Surrogate-model predictions

According to ML-hybrid DFT (HSE06), Ta substituting for Hf paired with Mn in an interstitial position (Ta_Hf–Mn_i) in monoclinic hafnium(IV) oxide has a binding energy (positive if they attract) (Fermi level at the host's own trapped hole's level) of -1.31 eV.
At the ML-hybrid DFT (HSE06) level, Zr on C's site next to interstitial Na in 4H-SiC (P63mc) shows a binding energy (positive if they attract) (Fermi level at the valence band's top) of -0.29 eV.